Machine-learning estimates, not calculations

formula; method; remark; separation work [J/m^2]
P63/mmc Lu(0001) on P-3m1 BaMg2Sb2(0001); estimated r2SCAN+rVV10; this method failed a lab check: work of separation; 1.56
film of hexagonal V2AlC(0001) on trigonal HfSe2(0001); estimated r2SCAN+rVV10; this method failed a lab check: work of separation; 1.68
film of tetragonal Co2B(101) on hexagonal Hf5Al3N(10-11); estimated r2SCAN+rVV10; -; 4.12
film of anti-ThCr2Si2-type Gd2BiO2(001) on trigonal Ag2F(10-10); estimated r2SCAN+rVV10; -; 3.24
film of C54 RuAl2(001) on orthorhombic Bi2GeO5(100); estimated r2SCAN+rVV10; -; 2.27
film of tetragonal InGaSb2(001) [zincblende (100)] on tetragonal HgCdTe2(001) [zincblende (100)]; estimated r2SCAN+rVV10; -; 0.62
film of orthorhombic YSi(111) on face-centered cubic Ac(100); estimated r2SCAN+rVV10; -; 1.57
film of orthorhombic ZrPtGe(001) on rhombohedral RbErS2(0001); estimated r2SCAN+rVV10; this method failed a lab check: work of separation; 0.55
film of tetragonal TiAl3(001) on monoclinic Ni3Sn4(001); estimated r2SCAN+rVV10; -; 2.8
film of orthorhombic TiSi(210) on cubic TiRu(100); estimated r2SCAN+rVV10; -; 4.05
film of cubic LaSe(100) on hexagonal NiSb(10-11); estimated r2SCAN+rVV10; -; 1.87
Fm-3m ScS(100) on F-43m BeS(110); estimated r2SCAN+rVV10; this method failed a lab check: work of separation; 0.37